Surrogate-model predictions

At the ML-predicted r2SCAN+rVV10 level, P4/mbm Hf3Ge2(100)/P-6m2 WN(0001) shows an ideal work of separation of 4.41 J/m^2.
According to ML-predicted r2SCAN+rVV10, Ag(001) on top of cubic perovskite-type KTaO3(110) (remark: this method failed a lab check: a work of adhesion's change between two substrates) has an ideal work of separation of 0.7 J/m^2.
At the ML-predicted r2SCAN+rVV10 level, Fm-3m Pt(111)/Pnma Pd3B(010) shows an ideal work of separation of 3.06 J/m^2.
At the ML-predicted r2SCAN+rVV10 level, Pb(111) on top of scheelite-type PbWO4(001) (remark: this method failed a lab check: a work of adhesion's change between two substrates) shows an ideal work of separation of 0.47 J/m^2.
At the ML-predicted r2SCAN+rVV10 level, Ga(010) on top of molybdite-type MoO3(100) (remark: this method failed a lab check: a work of adhesion's change between two substrates) shows an ideal work of separation of 0.99 J/m^2.
According to ML-predicted r2SCAN+rVV10, P-31c Ti6O(10-10)/P-3m1 Nd2O2Se(0001) (remark: this method failed a lab check: work of separation) has an ideal work of separation of 2.37 J/m^2.
At the ML-predicted r2SCAN+rVV10 level, P6/mmm YSi2(10-10) on Pm-3n Mo3Ga(110) shows an ideal work of separation of 4.65 J/m^2.
At the ML-predicted r2SCAN+rVV10 level, P6/mmm YB2(10-10)/Cmcm HfSi2(021) shows an ideal work of separation of 3.64 J/m^2.
At the ML-predicted r2SCAN+rVV10 level, Pm-3m YPd3(100)/F-43m NdPdBi(110) (remark: this method failed a lab check: work of separation) shows an ideal work of separation of 2.63 J/m^2.
At the ML-predicted r2SCAN+rVV10 level, Fm-3m Yb(111)/R-3m CuRhO2(10-14) (remark: this method failed a lab check: work of separation) shows an ideal work of separation of 4.31 J/m^2.
At the ML-predicted r2SCAN+rVV10 level, P63/mmc AuSn(0001)/P212121 BaGeO3(001) (remark: this method failed a lab check: work of separation) shows an ideal work of separation of 0.46 J/m^2.
According to ML-predicted r2SCAN+rVV10, Cmcm HfGe2(010)/Pm-3m SrTiO3(100) (remark: this method failed a lab check: work of separation) has an ideal work of separation of 2.44 J/m^2.